Predictions of a model fitted to DFT for possibly hypothetical materials (not first-principles results):

formula & symmetry & case & functional & remark & ionization energy [eV] \\
\hline
(011) Mg$_{2}$TeMo$_{4}$W$_{2}$Se$_{14}$ surface & P2$_{1}$/c & from the bulk band edges & ML-DFT (r2SCAN) & - & 5.11 \\
RbCsS & P4/nmm & (101) surface, from the bulk band edges & ML-r2SCAN+rVV10 & - & 2.68 \\
ZnMn4S5 & I-4m2 & (100) surface, from the bulk band edges & ML-DFT (r2SCAN) & - & 6.14 \\
DyVO4 & I41/amd & (100) surface, from the bulk band edges & ML-hybrid DFT (HSE06) & 4f levels left out & 8.80 \\
(20$\bar{1}$) Sr$_{7}$GeN$_{6}$ surface & C2 & from the bulk band edges & ML-hybrid DFT (HSE06) & - & 2.45 \\
(12$\bar{3}$1) Hf$_{3}$Si$_{21}$N$_{32}$ surface & P$\bar{6}$ & from the bulk band edges & ML-hybrid DFT (HSE06) & - & 6.37 \\
(10$\bar{1}$) BaSb$_{2}$ surface & P2$_{1}$/c & from the bulk band edges & ML-hybrid DFT (HSE06) & - & 3.57 \\
(001) Sn$_{2}$BeMgP$_{4}$ surface & I$\bar{4}$ & from the bulk band edges & ML-hybrid DFT (HSE06) & - & 5.60 \\
(01$\bar{1}$5) V$_{2}$Ca$_{2}$SrO$_{8}$ surface & R$\bar{3}$ & from the bulk band edges & ML-hybrid DFT (HSE06) & - & 8.25 \\
NbV2SiO7 & Pmmn & (001) surface, from the bulk band edges & ML-DFT (r2SCAN) & - & 4.39 \\
(001) PdTeO$_{3}$ surface & P2$_{1}$/m & from the bulk band edges & ML-hybrid DFT (HSE06) & - & 5.55 \\
(023) GeB$_{2}$PdBrF$_{9}$ surface & Cmcm & from the bulk band edges & ML-hybrid DFT (HSE06) & - & 8.38 \\